1. Li₈N₂Se [I4₁md, No. 109], manganese-on-lithium substitution (MnLi), at the defect's most favorable μ limit: ML-r2SCAN with HSE06 band edges (remark: further charges may be stable) defect formation energy of the +2 charge state for E_F at the valence band edge -1.69 eV
2. SrY₃Ga₄ [P4/mmm, No. 123]: ML-r2SCAN meta-GGA absorptive part ε_2 of the complex permittivity for 633 nm light 27.8